Machine-learning estimates, not calculations

Formula, Space group, Case, Method, Remark, Result
c-boron nitride, -, Li-vacancy pair (Li_B–V_B), estimated hybrid DFT (HSE06), shallow levels aren't counted, (−/2−) thermodynamic transition level above the valence band edge 2.4 eV
orthorhombic nickel monosilicide, "Pnma, orthorhombic", Fe–vacancy pair moving on the Si sublattice, ML-DFT (r2SCAN), -, migration barrier 1.79 eV
diamond cubic silicon, "Fd-3m, cubic", N-Ni pair (N_i–Ni_i), ML-predicted hybrid DFT (HSE06), shallow levels aren't counted, (+/0) thermodynamic transition level above the valence band edge 0.5 eV
alpha-Al2O3, R-3c, Cu on Al's site next to Si on Al's site, ML-predicted hybrid DFT (HSE06), -, "E_b ((Cu_Al–Si_Al)⁻ formed from Cu_Al²⁻ + Si_Al⁺, energy released on pairing) 1.18 eV"
polar orthorhombic hafnia, "Pca21, orthorhombic", "Be–vacancy pair moving on the Hf sublattice, q = -6", estimated DFT (r2SCAN), -, migration barrier 1.91 eV
4H-silicon carbide, -, Be-Ca pair (Be_Si–Ca_Si), ML-predicted hybrid DFT (HSE06), -, "E_b ((Be_Si–Ca_Si)⁰ formed from Be_Si⁻ + Ca_Si⁺, energy released on pairing) 1.56 eV"
α-quartz silica, -, Te-vacancy pair (Te_O–V_Si), ML-estimated hybrid DFT (HSE06), shallow levels aren't counted, (2+/+) thermodynamic transition level above the valence band edge 2.22 eV
hexagonal gallium nitride, -, P-Si pair (P_Ga–Si_Ga), ML-hybrid DFT (HSE06), shallow levels aren't counted, (3+/+) thermodynamic transition level above the valence band edge 2.38 eV
Si2N2O, Cmc21, Sn on Si's site next to interstitial Si, estimated hybrid DFT (HSE06), shallow levels aren't counted, (−/2−) thermodynamic transition level below the conduction band edge 1.26 eV
wurtzite aluminum nitride, -, B-Al pair (B_Al–Al_i), ML-predicted hybrid DFT (HSE06), -, "E_b (Fermi level at the valence band maximum, energy released on pairing) 1.55 eV"